Estimated by a model fitted to DFT

- SiC (P63mc), Lu(i) carrying total charge +3, 4H: surrogate HSE06 rate-limiting migration barrier 2.42 eV